# Surrogate-model predictions for materials that may not exist (not first-principles results)

With ML-r2SCAN meta-GGA, we obtain for Y2RhAl8 (space group P4/mmm) a rigidity modulus of 72 GPa.
Calculations on the Ir (111)–1L ZrS2 interface with ML-r2SCAN+rVV10 yield an unrelaxed interfacial cleavage energy of 1.67 J m⁻².
Calculations on a (101) slab of Mg3Cd2W6S21O2 (space group P21) with ML-r2SCAN meta-GGA yield an ionization potential of 6.00 eV.
With ML-r2SCAN meta-GGA, we obtain for MnCo3Al2 (space group P4/mmm) a formation energy of -0.41 eV per atom.